Crystal, Symmetry, Method, Remark, Result
junction between In0.1875Al0.8125As0.5P0.5 and AlP grown on GaAs(001), -, ML-HSE06 with spin–orbit coupling, -, estimated Eg(AlP) 1.88 eV
CaMn2H4, Amm2, ML-DFT-r2SCAN, -, ε1 at 633 nm 4.4
AlPaO4, I4_1/amd, ML-DFT-r2SCAN, -, first-moment Debye temperature 739 K
Ba3Nb6Mo2CN4, P1, ML-DFT-r2SCAN, -, energy of the lowest non-ferromagnetic order relative to the ferromagnetic state -1 meV per magnetic atom
TiCu2In7, I4/mmm, ML-DFT-r2SCAN, -, ε2 at 2 eV excluding the intraband (Drude) term 32.0
La2ZrPd3, P4/mmm, ML-DFT-r2SCAN, "probably metallic, and in good metals electrons carry most of the heat", minimal lattice thermal conductivity (k_min) 0.492 W/(m K)
Sc2RhBi, Cmcm, ML-DFT-r2SCAN, -, V/N 22.1 A^3/atom
AgAl12O18, P2/m, ML-DFT-r2SCAN, -, crystal binding energy relative to isolated atoms 6.26 eV atom⁻¹